Learned estimates of DFT results (not calculations):

We ran ML-r²SCAN on amorphous TaLaMgOx (Ta:La:Mg = 71:16:13) (remark: a learned potential made the glass) and found that its static relative permittivity is 18.9.
We ran ML-r²SCAN on amorphous indium aluminum gallium oxide (In0.64Al0.19Ga0.17O1.5) (remark: a learned potential made the glass) and found that its static relative permittivity is 14.0.
When amorphous Fe61Al21P18 oxide is calculated with ML-r²SCAN (remark: a learned potential made the glass), the static relative permittivity is 10.0.
When amorphous Ga-Zn-In-O (cation ratio Ga:Zn:In = 50:43:7) is calculated with ML-r²SCAN (remark: a learned potential made the glass), the static relative permittivity is 12.2.
We ran ML-r²SCAN on amorphous AlLuScHfOx (Al:Lu:Sc:Hf = 35:25:21:19) (remark: a learned potential made the glass) and found that its static relative permittivity is 14.4.
We ran ML-r²SCAN on amorphous HfSiAlOx (Hf:Si:Al = 50:46:4) (remark: a learned potential made the glass) and found that its static relative permittivity is 9.6.
When amorphous HfNbSiOx (Hf:Nb:Si = 59:23:18) is calculated with ML-r²SCAN (remark: a learned potential made the glass), the static relative permittivity is 15.7.
When amorphous SnGaPZnOx (Sn:Ga:P:Zn = 62:22:12:4) is calculated with ML-r²SCAN (remark: a learned potential made the glass), the static relative permittivity is 12.6.
We ran ML-r²SCAN on amorphous AlPLaOx (Al:P:La = 54:26:20) (remark: a learned potential made the glass) and found that its static relative permittivity is 9.7.
When amorphous InSiWAlOx (In:Si:W:Al = 50:31:10:9) is calculated with ML-r²SCAN (remark: a learned potential made the glass), the static relative permittivity is 10.6.
When amorphous CaAlSiOx (Ca:Al:Si = 45:32:23) is calculated with ML-r²SCAN (remark: a learned potential made the glass), the static relative permittivity is 9.4.
We ran ML-r²SCAN on amorphous Hf81Co19 oxynitride with 50% N (remark: a learned potential made the glass) and found that its static relative permittivity is 24.3.
When amorphous Ge–Si–Te–S (18 at.% Ge, 17 at.% Si, 41 at.% Te and 24 at.% S) is calculated with ML-r²SCAN (remark: a learned potential made the glass), the static relative permittivity is 12.3.
When amorphous In–As–Se (22 at.% In, 22 at.% As and 56 at.% Se) is calculated with ML-r²SCAN (remark: a learned potential made the glass), the static relative permittivity is 16.8.
When amorphous Ge–As–Te (31 at.% Ge, 8 at.% As and 61 at.% Te) is calculated with ML-r²SCAN (remark: a learned potential made the glass), the static relative permittivity is 25.6.
We ran ML-r²SCAN on amorphous Sn66In14Nb10Ga10 oxide (remark: a learned potential made the glass) and found that its static relative permittivity is 15.2.